According to ML-DD-RSH-CAM, a silver-on-sulfur antisite defect (Ag_S) in orthorhombic AgBCuGaS4 in P222_1 (remark: further charges may be stable) has an E(+/0) - E_VBM of 1.87 eV.
At the ML-r²SCAN+rVV10 with HSE06 band edges level, a substitutional bromine impurity (Br_Te) in trigonal tellurium in P3_121 (remark: further charges may be stable) shows an E(+/0) - E_VBM of 0.48 eV.
According to ML-DD-RSH-CAM, fluorine substituting for selenium (F_Se) in cubic Mg4N12P6Se in I-43m (remark: further charges may be stable) has an E(+/0) - E_VBM of 4.49 eV.
At the ML-r²SCAN with HSE06 band edges level, a hydrogen interstitial (H_i) in monoclinic BaIn2O4 in P2_1/c (remark: further charges may be stable) shows an E(+/0) - E_VBM of 2.68 eV.
According to ML-r²SCAN+rVV10 with HSE06 band edges, a missing aluminum atom (v_Al) in rhombohedral ordered Ga0.8Al0.2Sb in R3m (remark: further charges may be stable) has an E(+/0) - E_VBM of 0.11 eV.
According to ML-DD-RSH-CAM, a missing arsenic atom (v_As) in orthorhombic AsKO9W2 in P2_12_12_1 (remark: further charges may be stable) has an E(+/0) - E_VBM of 2.12 eV.
At the ML-HSE level, nickel substituting for copper (Ni_Cu) in wurtzite-stannite CdCu2S4Si (remark: further charges may be stable) shows an E(+/0) - E_VBM of 0.73 eV.
At the ML-r²SCAN with HSE06 band edges level, a missing selenium atom (v_Se) in triclinic Ba2Mo5S8Se12Sr3 in P1 (remark: further charges may be stable) shows an E(+/0) - E_VBM of 0.79 eV.
At the ML-HSE level, an oxygen self-interstitial (O_i) in triclinic NiO5Zr2 in P-1 (remark: further charges may be stable) shows an E(+/0) - E_VBM of 0.75 eV.
At the ML-r²SCAN with HSE06 band edges level, O vacancy in AlSbO4 in P-1 (remark: further charges may be stable) shows an E(+/0) - E_VBM of 2.26 eV.
At the ML-r²SCAN with HSE06 band edges level, a barium self-interstitial (Ba_i) in triclinic B7Ba4GaS16 in P1 (remark: further charges may be stable) shows an E(+/0) - E_VBM of 2.68 eV.
At the ML-DD-RSH-CAM level, a missing oxygen atom (v_O) in orthorhombic O3SnTi in P2_12_12_1 (remark: further charges may be stable) shows an E(+/0) - E_VBM of 2.18 eV.
According to ML-DD-RSH-CAM, F vacancy in BaTa2F12 in P-1 (remark: further charges may be stable) has an E(+/0) - E_VBM of 8.65 eV.
At the ML-r²SCAN with HSE06 band edges level, a calcium-on-gallium antisite defect (Ca_Ga) in orthorhombic calcium thiogallate in Cccm (remark: further charges may be stable) shows an E(+/0) - E_VBM of 0.74 eV.
According to ML-r²SCAN with HSE06 band edges, samarium substituting for calcium (Sm_Ca) in trigonal Ca2MgO3 in P-3m1 (remark: further charges may be stable; 4f levels left out) has an E(+/0) - E_VBM of 5.44 eV.
According to ML-r²SCAN with HSE06 band edges, a hafnium self-interstitial (Hf_i) in trigonal HfMgN3Sc in P3_112 (remark: further charges may be stable) has an E(+/0) - E_VBM of 1.73 eV.
At the ML-r²SCAN+rVV10 with HSE06 band edges level, a missing selenium atom (v_Se) in rhombohedral DySe2Tl in R-3m (remark: further charges may be stable; 4f levels left out) shows an E(+/0) - E_VBM of 0.79 eV.
According to ML-r²SCAN with HSE06 band edges, K on Ba's site in BaPdWO6 in P312 (remark: further charges may be stable) has an E(+/0) - E_VBM of 0.37 eV.
According to ML-HSE, a missing fluorine atom (v_F) in hexagonal lanthanum fluorosulfide in P6_3/mmc (remark: further charges may be stable) has an E(+/0) - E_VBM of 3.08 eV.
At the ML-HSE level, a lithium interstitial (Li_i) in monoclinic BiGeS4 in C2 (remark: further charges may be stable) shows an E(+/0) - E_VBM of 2.16 eV.
At the ML-HSE level, N on O's site in VO(PO4) in P4/n (remark: further charges may be stable) shows an E(+/0) - E_VBM of 0.85 eV.
At the ML-r²SCAN with HSE06 band edges level, O vacancy in YInO3 in R-3 (remark: further charges may be stable) shows an E(+/0) - E_VBM of 2.94 eV.
According to ML-r²SCAN+rVV10 with HSE06 band edges, interstitial Cu in RbHoSe2 in R-3m (remark: further charges may be stable; 4f levels left out) has an E(+/0) - E_VBM of 2.47 eV.
At the ML-r²SCAN+rVV10 with HSE06 band edges level, a lanthanum-on-strontium antisite defect (La_Sr) in cubic Bi3LaSr3 in P2_13 (remark: further charges may be stable) shows an E(+/0) - E_VBM of 0.94 eV.